ML-HSE predicts that rhombohedral Ga₁₀As₃P₃S₆ (R-3, no. 148) has an estimated electronic band gap of 2.09 eV.
an ML model of a dielectric-dependent hybrid+SOC predicts that the LaScO₃/LaGa₀.₇₅In₀.₂₅O₃ interface grown on GdScO₃(001) (remark: this method failed a lab check) has a valence-band edge of LaScO₃ above that of LaGa₀.₇₅In₀.₂₅O₃ of 0.08 eV.
ML-r²SCAN+rVV10 with HSE06 band edges gives R3c BiFeO3(11-20) on F-43m AgI(110) a valence-band edge of BiFeO₃ above that of AgI of -1.32 eV.
ML-r²SCAN+rVV10 predicts that amorphous 46.6HfO₂–39.8BaO–13.6P₂O₅ (mol%) (remark: a learned potential made the glass) has a dens. of 6.03 g/cm³.
ML-r²SCAN with HSE06's shift predicts that amorphous Ag₁₉Te₇₄Se₇ (remark: a learned potential made the glass; this method failed a lab check) has an estimated Tauc band gap of 0.34 eV.
ML-r²SCANh gives AgHgTeF (Pmma) an electronic contribution to the dielectric constant of 6.78.
ML-r²SCAN gives a stack with a mixed oxide of thorium (75%) and tantalum (25%) between amorphous SiO₂ and amorphous HfO₂ (remark: a learned potential made the glass; this method failed a lab check; the HfO2 is largely crystalline) a Vt shift of -0.331 V.
ML-r²SCAN with HSE06 band edges predicts that MgLa on top of c-BN(001) (remark: this method failed a lab check) has an n-type barrier height of 3.43 eV.
an ML model of the study of a defect (r²SCAN, against HSE06's band edges) gives a Cl(O) center in orthorhombic Bi₂MoO₆ (Aea2, no. 41) (remark: further charges may be stable) an E_form (mid-gap Fermi level, growth conditions favoring the defect) of 0.96 eV.
ML-r²SCAN+rVV10 predicts that amorphous 85.9HfO₂–13.1SrO–1La₂O₃ (mol%) (remark: a learned potential made the glass) has a dens. of 8.69 g/cm³.
ML-r²SCAN gives the (011) orthorhombic VSb surface (Pnma, no. 62) a workfunction of 4.66 eV.
an ML model of a dielectric-dependent hybrid+SOC predicts that KTaO3/Ba0.5Ca0.5Zr0.25Hf0.75O3 on LaInO3(001) (remark: this method failed a lab check) has a valence-band edge of KTaO₃ above that of Ba₀.₅Ca₀.₅Zr₀.₂₅Hf₀.₇₅O₃ of 0.44 eV.
ML-r²SCAN gives a Lu₃Fe gate electrode on ZrO₂ (remark: a learned potential made the glass) an unrelaxed W_sep of 4.37 J/m2.
ML-HSE06+SOC gives the GaAs₀.₄₃₇₅P₀.₅₆₂₅/AlAs₀.₅P₀.₅ interface grown on GaP₀.₈₇₅Sb₀.₁₂₅(110) (remark: this method failed a lab check) a conduction-band edge of AlAs₀.₅P₀.₅ above that of GaAs₀.₄₃₇₅P₀.₅₆₂₅ of -0.56 eV.
ML-HSE gives the (100) triclinic BaMg₃GeN₄ surface (P-1, no. 2) (from the bulk band edges) an E_vac − E_VBM of 3.15 eV.
ML-HSE06+SOC predicts that the Zn₀.₅Cd₀.₅Se/Hg₀.₁₈₇₅Cd₀.₈₁₂₅S interface grown on GaAs(001) (remark: this method failed a lab check) has a valence-band edge of Zn₀.₅Cd₀.₅Se above that of Hg₀.₁₈₇₅Cd₀.₈₁₂₅S of 0.50 eV.